# Values estimated by a neural network for real and hypothetical materials (not simulated directly)

[ML-r²SCAN] amorphous SiO2/HfO2 with an oxide layer of 50% Al and 50% Ta, at 10.9×10¹⁴ cations/cm² (remark: a learned potential made the glass; this method failed a lab check; the HfO2 is largely crystalline): gate threshold voltage shift = 0.065 V